ML-r2SCAN+U gives monoclinic NaCoGeF₅ (C2/c) a formation energy from the elements of -2.44 eV atom⁻¹.
ML-r2SCAN meta-GGA gives tetragonal Al₂F₇ (I4̄m2) a formation energy from the elements of -3.41 eV atom⁻¹.
ML-r2SCAN+U predicts that RbCrF4 (C2/c) has a formation energy from the elements of -3.13 eV atom⁻¹.
ML-r2SCAN meta-GGA gives monoclinic Ag₃Cd₂In (P2/c) a formation energy from the elements of -0.03 eV atom⁻¹.